Calculated results with some random noise added

Crystal; Space group; System; Method; Remark; Result
InGaZnO4; P2/m; complex of the O vacancy and the Ga monovacancy at nearest-neighbour separation, an ordered alloy; approximate HSE06; -; E(0/-1) − E_VBM 0.83 eV
β-SiC; -; B in place of one C atom paired with a B_Si substitution; approximate HSE06; -; thermodynamic +1/0 level above the valence band 0.39 eV
baddeleyite-type HfO2; -; nearest-neighbour pair of the Ca_Hf substitutional defect and the Ba_Hf substitutional defect; approximate HSE06; "the host may rearrange around Ba_Hf–Ca_Hf(0); the host may rearrange around Ba_Hf–Ca_Hf(-2)"; position of the 0/-2 level above the VBM 2.02 eV
α-quartz SiO2; -; C substituting for O paired with a S atom occupying an O site; approximate HSE06; the host may rearrange around C_O–S_O(+2); pair binding energy at total charge +2 2.35 eV
α-Al2O3; R-3c; 1NN complex of Hf at a site normally held by Al with substitutional Zn on the Al site; approximate HSE06; -; binding energy of the complex formed via Hf_Al(0) + Zn_Al(-1) → Hf_Al–Zn_Al(-1) 0.42 eV
zinc-blende GaSb; -; Ga substituting for Sb and a vacancy left by a missing Sb atom on neighbouring sites; approximate HSE06; "Ga_Sb–v_Sb(-3) can rearrange into a lower defect; the host may rearrange around Ga_Sb–v_Sb(-3); Ga_Sb–v_Sb can rearrange into a lower defect; v_Sb(-1) can rearrange into a lower defect; v_Sb can rearrange into a lower defect"; charge-conserving binding energy for Ga_Sb(-2) + v_Sb(-1) → Ga_Sb–v_Sb(-3) 0.34 eV
zircon-type HfSiO4; -; substitutional Si on the Hf site directly beside substitutional Si on the Hf site; approximate HSE06; -; binding energy in the neutral charge state 0.92 eV
3C-GaP; -; S on the P site next to a Ga vacancy; approximate HSE06; v_Ga can rearrange into a lower defect; binding energy (positive if they attract) (S_P(+1) + v_Ga(-1) → S_P–v_Ga(0)) 1.02 eV
A-type La2O3; -; Hf_La-H_i complex; approximate HSE06; "a level of Hf_La–H_i(-1) may be missing; a level of Hf_La–H_i(-2) may be missing"; -1/-2 level, VBM-referenced 5.23 eV
bulk 2H-MoS2; -; nearest-neighbour pair of the Cl_S substitutional defect and one Ta atom in place of a host Mo atom; approximate HSE06; -; position of the 0/-1 level above the VBM 1.36 eV
In2O3; Ia-3; vanadium migration by the interstitial mechanism, bixbyite, charge +3, unpaired electrons: 2; approximate DFT (r2SCAN); -; Em (3D) 1.55 eV
monoclinic ZrO2; P21/c; Sr on Zr's site next to interstitial H; approximate HSE06; the host may rearrange around Sr_Zr–H_i(+1); thermodynamic charge transition level (+1/-1) from the valence band 1.12 eV
wurtzite AlN; -; interstitial H next to interstitial H; approximate HSE06; -; defect-pair binding energy for H_i(-1) + H_i(+1) → H_i–H_i(0) 1.54 eV
α-GaN; -; interstitial F adjacent to a single In atom replacing Ga; approximate HSE06; "In_Ga–F_i can rearrange into a lower defect; F_i can rearrange into a lower defect"; binding energy (Fermi level at mid-gap) 0.28 eV
beta-Ga2O3; -; O vacancy; approximate HSE06; -; thermodynamic +2/0 level above the valence band 2.98 eV
Si-I; -; nearest-neighbor pair of a Sb atom occupying a Si site and B replacing a Si atom; approximate HSE06; -; binding energy for B_Si(-1) + Sb_Si(+1) → B_Si–Sb_Si(0) 0.57 eV
cubic Sc2O3; Ia-3; nearest-neighbor pair of nitrogen substituting for oxygen and a magnesium atom occupying a scandium site; approximate HSE06; -; binding energy (positive if they attract) (Mg_Sc(-1) + N_O(+3) → Mg_Sc–N_O(+2)) 1.47 eV
CaF2; Fm-3m; O on the F sublattice as a nearest neighbour of one H atom in an interstitial position; approximate HSE06; -; binding energy (attraction positive) for O_F(-1) + H_i(-1) → O_F–H_i(-2) -0.67 eV
Hf0.5Zr0.5O2 in hafnia's polar orthorhombic form, with Hf and Zr in alternate (001) planes; -; F on O's site; approximate HSE06; -; ε(+1/0) measured down from the conduction band edge 0.27 eV
rutile SnO2; -; F at a site normally held by O adjacent to the O vacancy; approximate HSE06; -; pair binding energy (F_O(+1) + v_O(+2) → F_O–v_O(+3)) -0.59 eV
zinc-blende GaAs; -; Si on Ga's site next to Te on As's site; approximate HSE06; -; binding energy (positive if they attract) (Si_Ga(+1) + Te_As(+1) + 2 e⁻ → Si_Ga–Te_As(0)) -0.18 eV
α-SnO; P4/nmm; F in place of one O atom paired with substitutional N on the O sublattice; approximate HSE06; -; energy released by the reaction F_O(+1) + N_O(-1) → F_O–N_O(0) 0.61 eV
C; Fd-3m, #227; vanadium interstitial migration, diamond-cubic, singly positive; approximate DFT-HSE06; -; barrier to long-range migration in three dimensions 3.23 eV
bixbyite Y2O3; -; Ge_Y-O_i complex; approximate HSE06; Ge_Y–O_i(-1) is lower with its parts further apart; ε(+1/-1) referenced to the valence band edge 2.29 eV
beta-Si3N4; P63/m; Hf on the Si site paired with a vacant N site; approximate HSE06; -; binding energy for Hf_Si(0) + v_N(+1) → Hf_Si–v_N(+1) 1.38 eV
sphalerite (ZnS); -; complex of the Al-on-Zn substitution and a vacancy on the Zn sublattice at nearest-neighbour separation; approximate HSE06; the host may rearrange around Al_Zn–v_Zn(+1); position of the +1/-1 level above the VBM 0.44 eV